# Predictions of a model fitted to DFT for real and hypothetical materials

With ML-r2SCAN+rVV10 with HSE06 band edges, we obtain for interstitial H in BSe (R-3m) (in the growth that favours it most) (remark: further charges may be stable) a formation energy ΔE$_f$ with the Fermi level at the center of the bandgap of 2.58 eV.
With ML-r2SCAN with HSE06 band edges, we obtain for H$_{\mathrm{O}}$ in Zr$_3$La$_4$O$_{12}$ (#1) (in the growth regime where the defect forms most readily) (remark: further charges may be stable) a formation energy ΔE$_f$ with the Fermi level at the center of the bandgap of -0.37 eV.
With ML-r2SCAN with HSE06 band edges, we obtain for N vacancy in SrSiN2 (P21/c) (in the growth that favours it most) (remark: further charges may be stable) a formation energy ΔE$_f$ with the Fermi level at the center of the bandgap of 1.48 eV.
With ML-r2SCAN with HSE06 band edges, we obtain for Pm$_{\mathrm{Ba}}$ in Nb$_2$Ba$_2$O$_7$ (#36) (in the growth regime where the defect forms most readily) (remark: further charges may be stable) a formation energy ΔE$_f$ with the Fermi level at the center of the bandgap of -1.48 eV.
With an ML model of the study of a defect (r2SCAN, against HSE06's band edges), we obtain for Co$_{\mathrm{Ti}}$ in Sn$_3$Ti$_7$O$_{20}$ (#65) (remark: further charges may be stable) a defect formation energy for a midgap Fermi level, minimized over the allowed atomic chemical potentials of 0.78 eV.
Calculations on Sr$_{\mathrm{Ag}}$ in ScAgS$_2$ (#156) (in the growth regime where the defect forms most readily) with ML-r2SCAN with HSE06 band edges (remark: further charges may be stable) yield a formation energy ΔE$_f$ with the Fermi level at the center of the bandgap of 1.55 eV.
Calculations on Al$_{\mathrm{Si}}$ in olivine-type calcium thiosilicate (in the growth regime where the defect forms most readily) with ML-r2SCAN with HSE06 band edges (remark: further charges may be stable) yield a formation energy ΔE$_f$ with the Fermi level at the center of the bandgap of -0.08 eV.
With ML-r2SCAN with HSE06 band edges, we obtain for Cl on O's site in K5Y2Si4O13F (P21/m) (in the growth that favours it most) (remark: further charges may be stable) a formation energy ΔE$_f$ with the Fermi level at the center of the bandgap of 1.57 eV.
With an ML model of the study of a defect (r2SCAN, against HSE06's band edges), we obtain for Al on Ge's site in Ge (Fd-3m) (remark: further charges may be stable) a defect formation energy for a midgap Fermi level, minimized over the allowed atomic chemical potentials of 0.15 eV.
Calculations on N$_{\mathrm{O}}$ in C-type lutetium oxide (in the growth regime where the defect forms most readily) with ML-r2SCAN with HSE06 band edges (remark: further charges may be stable) yield a formation energy ΔE$_f$ with the Fermi level at the center of the bandgap of 1.77 eV.
Calculations on Li on Zn's site in Cu2ZnGeTe4 (I-4) (in the growth that favours it most) with ML-r2SCAN+rVV10 with HSE06 band edges (remark: further charges may be stable) yield a formation energy ΔE$_f$ with the Fermi level at the center of the bandgap of 0.13 eV.
With ML-r2SCAN with HSE06 band edges, we obtain for F$_{\mathrm{O}}$ in α-WLa$_2$O$_6$ (in the growth regime where the defect forms most readily) (remark: further charges may be stable) a formation energy ΔE$_f$ with the Fermi level at the center of the bandgap of -1.02 eV.